{"compound": "tetragonal BaRhGe", "space_group": "P4/nmm", "method": "ML-r²SCAN+rVV10", "bulk modulus [GPa]": 30.6}
{"compound": "tetragonal GaSb2O", "space_group": "P4/mmm", "system": "neutral V_{O}, O-rich", "method": "ML-r²SCAN+rVV10", "formation energy [eV]": 3.03}
{"compound": "triclinic GaPTeSe3", "space_group": "P1", "method": "ML-r²SCAN+rVV10", "bulk modulus [GPa]": 25.0}
{"compound": "ScTaO4 (110) on top of GeS (001)", "method": "ML-r²SCAN+rVV10", "remark": "this method failed a lab check", "work of separation [J/m²]": 0.49}